Neural-network predictions for known or invented materials (not first-principles results):

According to ML-DFT (r2SCAN), ThCo2Ni3 in No. 191 has an intrinsic resistivity at 300 K of 26.0 uOhm cm.